- monoclinic In2S5 (Cc, monoclinic): ML-r²SCAN+rVV10 effective mass (holes) 2.12 mₑ
- melt-quenched amorphous silicon magnesium oxynitride (Mg/(Si+Mg) = 0.38, N/(N+O) = 0.33): ML-DFT-r2SCAN (remark: a learned potential made the glass) formation energy E_f -2.26 eV atom⁻¹
- melt-quenched amorphous Mg0.45Al0.25Ta0.21Si0.09O1.53: an ML model of a learned potential density 4.44 g/cm^3
- Pt3Sn(111) contact to phosphorene monolayer: ML-r²SCAN+rVV10 with HSE06 band edges (remark: this method failed a lab check) barrier height ΦBn 0.44 eV
- BL MgVSe3: ML-r²SCAN+rVV10 (remark: this method failed a lab check) interlayer separation energy 0.338 J/m^2
- tetragonal IrMoV2 (P4/mmm, tetragonal): ML-DFT-r2SCAN shear modulus 113 GPa
- interface of La0.5Bi0.5InO3 with strontium stannate (substrate: BaTiO3(001)): an ML model of a dielectric-dependent hybrid with spin–orbit coupling (remark: this method failed a lab check) CBO (second layer − the first layer) -1.04 eV
- monolayer Bi2Te3 on Ni(100): ML-r²SCAN+rVV10 with HSE06 band edges (remark: this method failed a lab check) barrier height ΦBn -0.61 eV